Within ML-HSE06 hybrid DFT, a V_{Ba} center in BaBi2B2S8 (space group P2_1/c) (remark: further charges may be stable) is found to have an acceptor ionization energy (0/−) of 0.45 eV.
A V_{Hf} center in HfSn3O8 (space group P1) was studied in ML-HSE06 hybrid DFT (remark: further charges may be stable), where its acceptor ionization energy (0/−) equals 1.91 eV.
Vanadium replacing tin in TiSnWO7 (space group R-3m) was studied in ML-r2SCAN with HSE06 band edges (remark: further charges may be stable), where its acceptor ionization energy (0/−) equals 2.99 eV.
A Hf_{S} center in Cs2HfS3 (space group Cmcm) was studied in ML-DD-RSH-CAM (remark: further charges may be stable), where its acceptor ionization energy (0/−) equals 3.46 eV.
A V_{O} center in TbNbO4 (space group C2/c) was studied in ML-DD-RSH-CAM (remark: further charges may be stable; 4f levels left out), where its acceptor ionization energy (0/−) equals 5.51 eV.
Within ML-r2SCAN with HSE06 band edges, O on P's site in MgCdSi2P4 (space group I-4) (remark: further charges may be stable) is found to have an acceptor ionization energy (0/−) of 1.48 eV.
Interstitial In in In7As5Te3 (space group P3m1) was studied in ML-r2SCAN+rVV10 with HSE06 band edges (remark: further charges may be stable), where its acceptor ionization energy (0/−) equals 0.83 eV.
Within ML-r2SCAN with HSE06 band edges, a Ti_{Ta} center in InTaO4 (space group P2/c) (remark: further charges may be stable) is found to have an acceptor ionization energy (0/−) of 1.22 eV.
Within ML-DD-RSH-CAM, vanadium replacing tungsten in Ba2CaWN4 (space group Fddd) (remark: further charges may be stable) is found to have an acceptor ionization energy (0/−) of 1.19 eV.
Cu on Mg's site in Li2MgBr4 (space group Cmmm) was studied in ML-HSE06 hybrid DFT (remark: further charges may be stable), where its acceptor ionization energy (0/−) equals 2.46 eV.
Within ML-HSE06 hybrid DFT, a V_{Ni} center in C4H6NiO6 (space group P2_1/c) (remark: further charges may be stable) is found to have an acceptor ionization energy (0/−) of 2.07 eV.
A Ti_{Ca} center in Ca2Ti2In3AsO13 (space group Imm2) was studied in ML-r2SCAN with HSE06 band edges (remark: further charges may be stable), where its acceptor ionization energy (0/−) equals 3.69 eV.
Within ML-r2SCAN+rVV10 with HSE06 band edges, interstitial Se in MgIn2Se4 (space group R-3m) (remark: further charges may be stable) is found to have an acceptor ionization energy (0/−) of 1.23 eV.
A S_{Cd} center in CdBeS2 (space group I-42d) was studied in ML-DD-RSH-CAM (remark: further charges may be stable), where its acceptor ionization energy (0/−) equals 2.26 eV.
A Cu_{Sn} center in CdSnB4As2P4 (space group P2/c) was studied in ML-r2SCAN+rVV10 with HSE06 band edges (remark: further charges may be stable), where its acceptor ionization energy (0/−) equals 0.04 eV.
Fe on Al's site in Sr3AlP3 (space group Cmce) was studied in ML-HSE06 hybrid DFT (remark: further charges may be stable), where its acceptor ionization energy (0/−) equals 1.17 eV.